Machine-learning estimates for known or invented materials:

Within ML-r2SCAN with hybrid band edges, an amorphous TmN/GaN gate stack (remark: a learned potential made the glass; this method failed a lab check; 4f levels left out) is found to have a ΔEc (TmN relative to GaN) of 0.20 eV. an amorphous Si0.8La0.2O1.16N0.5/Si3Ge gate stack was studied in ML-r2SCAN with hybrid band edges (remark: a learned potential made the glass; this method failed a lab check), where its ΔEc (Si0.8La0.2O1.16N0.5 relative to Si3Ge) equals 2.50 eV. Within ML-r2SCAN with hybrid band edges, an amorphous Ga0.9Zr0.1O1.13N0.28/GaN gate stack (remark: a learned potential made the glass; this method failed a lab check) is found to have a ΔEc (Ga0.9Zr0.1O1.13N0.28 relative to GaN) of 0.34 eV. amorphous Zr0.9Ti0.1O1.22N0.52 on 4H-SiC was studied in ML-r2SCAN with hybrid band edges (remark: a learned potential made the glass; this method failed a lab check), where its ΔEc (Zr0.9Ti0.1O1.22N0.52 relative to 4H-SiC) equals -0.47 eV. Within ML-r2SCAN with hybrid band edges, an amorphous Zr0.6Si0.4O2/Ga2AsSb gate stack (remark: a learned potential made the glass; this method failed a lab check) is found to have a ΔEc (Zr0.6Si0.4O2 relative to Ga2AsSb) of 2.62 eV. Within ML-r2SCAN with hybrid band edges, an amorphous Al0.5Lu0.5O1.09N0.27/GaN gate stack (remark: a learned potential made the glass; this method failed a lab check) is found to have a ΔEc (Al0.5Lu0.5O1.09N0.27 relative to GaN) of 1.56 eV. an amorphous B0.5Zr0.5O1.07N0.46/Ga2AsP gate stack was studied in ML-r2SCAN with hybrid band edges (remark: a learned potential made the glass; this method failed a lab check), where its ΔEc (B0.5Zr0.5O1.07N0.46 relative to Ga2AsP) equals 1.24 eV. an amorphous Hf0.5Si0.5O1.45N0.36/GaN gate stack was studied in ML-r2SCAN with hybrid band edges (remark: a learned potential made the glass; this method failed a lab check), where its ΔEc (Hf0.5Si0.5O1.45N0.36 relative to GaN) equals 2.38 eV. an amorphous PrO1.29N0.14/Ge gate stack was studied in ML-r2SCAN with hybrid band edges (remark: a learned potential made the glass; this method failed a lab check; 4f levels left out), where its ΔEc (Pr1O1.29N0.14 relative to Ge) equals 2.02 eV. amorphous V0.6P0.4O2.5 on GaN was studied in ML-r2SCAN with hybrid band edges (remark: a learned potential made the glass; this method failed a lab check), where its ΔEc (V0.6P0.4O2.5 relative to GaN) equals 1.12 eV. Within ML-r2SCAN with hybrid band edges, an amorphous Zn0.8Ba0.2O/GaAs gate stack (remark: a learned potential made the glass; this method failed a lab check) is found to have a ΔEc (Zn0.8Ba0.2O1 relative to GaAs) of 0.01 eV. Within ML-r2SCAN with hybrid band edges, amorphous Ti0.6Zr0.4O2 on monolayer WS2 (remark: a learned potential made the glass; this method failed a lab check) is found to have a ΔEc (Ti0.6Zr0.4O2 relative to WS2) of 0.41 eV. an amorphous Lu2O3/MoS2 monolayer gate stack was studied in ML-r2SCAN with hybrid band edges (remark: a learned potential made the glass; this method failed a lab check), where its ΔEc (Lu2O3 relative to MoS2) equals 3.18 eV. Within ML-r2SCAN with hybrid band edges, amorphous Hf0.9Ca0.1O1.9 on GaN (remark: a learned potential made the glass; this method failed a lab check) is found to have a ΔEc (Hf0.9Ca0.1O1.9 relative to GaN) of 1.93 eV. an amorphous P0.7Hf0.3O2.35/GaN gate stack was studied in ML-r2SCAN with hybrid band edges (remark: a learned potential made the glass; this method failed a lab check), where its ΔEc (P0.7Hf0.3O2.35 relative to GaN) equals 4.11 eV. an amorphous Ho0.9Nb0.1O1.6/4H-SiC gate stack was studied in ML-r2SCAN with hybrid band edges (remark: a learned potential made the glass; this method failed a lab check; 4f levels left out), where its ΔEc (Ho0.9Nb0.1O1.6 relative to 4H-SiC) equals -0.06 eV. an amorphous Al0.8Sc0.2O1.5/Ga2AsSb gate stack was studied in ML-r2SCAN with hybrid band edges (remark: a learned potential made the glass; this method failed a lab check), where its ΔEc (Al0.8Sc0.2O1.5 relative to Ga2AsSb) equals 2.74 eV. Within ML-r2SCAN with hybrid band edges, an amorphous Ta0.9Nd0.1O2.4/GaN gate stack (remark: a learned potential made the glass; this method failed a lab check; 4f levels left out) is found to have a ΔEc (Ta0.9Nd0.1O2.4 relative to GaN) of 1.36 eV. an amorphous Hf0.6Ta0.4O2.2/4H-SiC gate stack was studied in ML-r2SCAN with hybrid band edges (remark: a learned potential made the glass; this method failed a lab check), where its ΔEc (Hf0.6Ta0.4O2.2 relative to 4H-SiC) equals 0.58 eV. Within ML-r2SCAN with hybrid band edges, an amorphous B0.7In0.3O1.5/Si gate stack (remark: a learned potential made the glass; this method failed a lab check) is found to have a ΔEc (B0.7In0.3O1.5 relative to Si) of 0.69 eV. an amorphous Ca0.9Al0.1O1.05/InGaAs2 gate stack was studied in ML-r2SCAN with hybrid band edges (remark: a learned potential made the glass; this method failed a lab check), where its ΔEc (Ca0.9Al0.1O1.05 relative to InGaAs2) equals 2.34 eV. an amorphous N2Ge2O5/4H-SiC gate stack was studied in ML-r2SCAN with hybrid band edges (remark: a learned potential made the glass; this method failed a lab check), where its ΔEc (N2Ge2O5 relative to 4H-SiC) equals 0.42 eV. Within ML-r2SCAN with hybrid band edges, an amorphous Er0.6Si0.4O1.7/4H-SiC gate stack (remark: a learned potential made the glass; this method failed a lab check; 4f levels left out) is found to have a ΔEc (Er0.6Si0.4O1.7 relative to 4H-SiC) of 1.33 eV. Within ML-r2SCAN with hybrid band edges, after melting in r2SCAN, an amorphous Mg0.6Hf0.4O1.4/InP gate stack (remark: this method failed a lab check) is found to have a ΔEc (Mg0.6Hf0.4O1.4 relative to InP) of 2.55 eV.